Properties predicted by machine learning for materials that may not exist (not first-principles results):

formula  space group  method  remark  result
amorphous magnesium silicon yttrium oxynitride (Mg0.5Si0.36Y0.14O0.776N0.436)  -  ML-r2SCAN meta-GGA  a learned potential made the glass  energy of formation (E_form) -2.3 eV/atom
C12Fe10(21-1) slab  P2_1/c  ML-r²SCAN+rVV10  -  surface energy γ 2.0 J/m^2
MgVCr2Co6Au6  P1  ML-r2SCAN meta-GGA  -  shear modulus 45 GPa
amorphous tungsten boron aluminum oxynitride (W0.54B0.33Al0.13O2.108N0.135)  -  ML-r²SCAN with HSE06's shift  a learned potential made the glass; this method failed a lab check  predicted E_g (Tauc) 4.0 eV